Estimates, from a fitted model

# ML-estimated energy gap [eV]; ML-estimated thermal conductivity k [W/(cm K)]; ML-estimated formation enthalpy [eV atom⁻¹]; ML-estimated Debye temperature [K]; ML-estimated dielectric constant
Fe2Si3 | 0.57 0.106 -0.34 700 41.4
YRbS2O6 (Pnma) | 5.94 0.0160 -2.28 300 7.3
TiFe2Si0.9Co0.1 (Fm-3m) | 0.26 0.213 -0.55 640 44.5
ZnDyPSe | 1.71 0.0260 -1.35 290 15.6
Ga2CuBi8S19Sb2 | 1.02 0.0060 -0.40 210 53
AsOs0.79Ru0.21S | 1.17 0.108 -0.48 440 21.5
CuCl0.9F0.1 | 3.14 0.0054 -0.72 180 7.3
KDySiSe4 | 2.63 0.0104 -1.42 190 10.8
Ba2NdTa0.02Nb0.98O6 | 3.87 0.0178 -3.34 370 43.9
Zn0.06Hg0.94Te | 0.14 0.0112 -0.17 140 20.3
ZnDyNaS3 (Cmcm) | 3.16 0.0169 -1.69 270 12.3
HgEuTe4Ge | 1.18 0.0057 -0.66 140 17.6
RbInTe2 | 1.88 0.0094 -0.81 140 9.8
Cs0.99K0.01NaS | 3.29 0.0089 -1.31 200 9.1
Cr2CdSn0.6Ge0.4S4 | 1.21 0.0145 -0.73 280 15.9
Fe2Y14Te6N6O9 | 1.12 0.0278 -2.56 320 20.2